{"formula": "interface of SrGeO3 with Na0.5Ag0.5TaO3, pseudomorphic on Ba0.5Pb0.5Zr0.5Ti0.5O3(001)", "xc": "an ML model of a dielectric-dependent hybrid + spin-orbit coupling", "remark": "this method failed a lab check", "valence band offset Ev(SrGeO3) − Ev(Na0.5Ag0.5TaO3) [eV]": -0.05}